monoclinic Ba2 Cu2 S1 Te2 (C2/m) / ML-r2SCAN+rVV10 and r2SCAN / h⁺ polaron binding energy 26.2 meV
trigonal Bi1 Ce1 O6 Sb1 (P312) / ML-DFT-r2SCAN / h⁺ polaron binding energy 126 meV
orthorhombic Ge7 Li1 Na14 P15 (Ibam) / ML-r2SCAN+rVV10 and r2SCAN / h⁺ polaron binding energy 46 meV
monoclinic Ba1 Cd1 O6 Sn4 (P21) / ML-DFT-r2SCAN / h⁺ polaron binding energy 99 meV
orthorhombic Ba9 Mg3 N16 W4 (Fdd2) / ML-DFT-r2SCAN / h⁺ polaron binding energy 175 meV
rhombohedral Ge3 In1 La9 S21 (R3) / ML-DFT-r2SCAN / h⁺ polaron binding energy 79 meV
Ca3AsN (Pm-3m) / ML-DFT-r2SCAN / h⁺ polaron binding energy 44 meV
cubic S3 Te1 Zn4 (P-43m) / ML-r2SCAN+rVV10 and r2SCAN / h⁺ polaron binding energy 35 meV
rhombohedral In7 P10 S1 (R32) / ML-DFT-r2SCAN / h⁺ polaron binding energy 17.3 meV
monoclinic B1 Bi1 S4 Sr1 (C2/m) / ML-r2SCAN+rVV10 and r2SCAN / h⁺ polaron binding energy 73 meV
rhombohedral P3 Se4 Si1 Y8 (R-3m) / ML-r2SCAN+rVV10 and r2SCAN / h⁺ polaron binding energy 31 meV
cubic In2 O4 Zn1 (Fd-3m) / ML-DFT-r2SCAN / h⁺ polaron binding energy 256 meV
orthorhombic Ba1 O4 Re1 S1 Se2 (Pbca) / ML-r2SCAN+rVV10 and r2SCAN / h⁺ polaron binding energy 137 meV
tetragonal Ac2 Cl1 Nd1 O4 (P4/mmm) / ML-DFT-r2SCAN / h⁺ polaron binding energy 234 meV
rhombohedral Ga4 Sb4 Se1 Zn1 (R3m) / ML-r2SCAN+rVV10 and r2SCAN / h⁺ polaron binding energy 3.5 meV
triclinic Ga1 N6 P3 (P-1) / ML-DFT-r2SCAN / h⁺ polaron binding energy 234 meV